Properties predicted by machine learning for real and hypothetical materials

AgBi$_2$InS$_5$ (No. 36), Ni substitutional on In by ML-r2SCAN with HSE06 band edges (remark: further charges may be stable) => donor level (1+/0) above E$_v$ 0.15 eV
Ba$_3$Al$_3$As$_5$ (No. 167), S substitutional on As by ML-hybrid DFT (HSE06) (remark: further charges may be stable) => donor level (1+/0) above E$_v$ 1.86 eV
La$_2$Te$_2$O$_9$ (No. 2), vacancy on the O sublattice by ML-DD-RSH-CAM (remark: further charges may be stable) => donor level (1+/0) above E$_v$ 3.10 eV
Li2Ge2Te3 (R-3m), V on Li's site by ML-DD-RSH-CAM (remark: further charges may be stable) => donor level (1+/0) above E$_v$ 1.07 eV
barium stannate (No. 221), Sb substitutional on Sn by ML-hybrid DFT (HSE06) (remark: further charges may be stable) => donor level (1+/0) above E$_v$ 2.57 eV
MgTa$_2$N$_3$ (No. 193), Ta antisite on the Mg site by ML-hybrid DFT (HSE06) (remark: further charges may be stable) => donor level (1+/0) above E$_v$ 0.82 eV
NaNbB2O6 (Pmn21), Fe on Nb's site by ML-r2SCAN with HSE06 band edges (remark: further charges may be stable) => donor level (1+/0) above E$_v$ 1.22 eV
orthorhombic KTi3NbO9 (potassium titanium niobium oxide) (Pmn2_1, No. 31), interstitial O by ML-hybrid DFT (HSE06) (remark: further charges may be stable) => donor level (1+/0) above E$_v$ 1.61 eV
MgHfN$_2$ (No. 141), P substitutional on N by ML-hybrid DFT (HSE06) (remark: further charges may be stable) => donor level (1+/0) above E$_v$ 0.40 eV
calcium thiosilicate (No. 62), vacancy on the S sublattice by ML-hybrid DFT (HSE06) (remark: further charges may be stable) => donor level (1+/0) above E$_v$ 1.79 eV
Sr$_3$AlSb$_3$ (No. 64), O substitutional on Sb by ML-hybrid DFT (HSE06) (remark: further charges may be stable) => donor level (1+/0) above E$_v$ 0.92 eV
Gd$_2$Mo$_4$O$_{15}$ (No. 14), Zr substitutional on Gd by ML-hybrid DFT (HSE06) (remark: further charges may be stable) => donor level (1+/0) above E$_v$ 3.89 eV
Mg$_2$HgZnS$_4$ (No. 121), Ca substitutional on Hg by ML-DD-RSH-CAM (remark: further charges may be stable) => donor level (1+/0) above E$_v$ 0.49 eV
C12H30IKN6O6 (R-3), Se on I's site by ML-r2SCAN+rVV10 with HSE06 band edges (remark: further charges may be stable) => donor level (1+/0) above E$_v$ 1.16 eV
Zr3N4 (I-43d), As on N's site by ML-hybrid DFT (HSE06) (remark: further charges may be stable) => donor level (1+/0) above E$_v$ 0.57 eV
Ac$_6$WO$_{12}$ (No. 148), W antisite on the Ac site by ML-hybrid DFT (HSE06) (remark: further charges may be stable) => donor level (1+/0) above E$_v$ 3.66 eV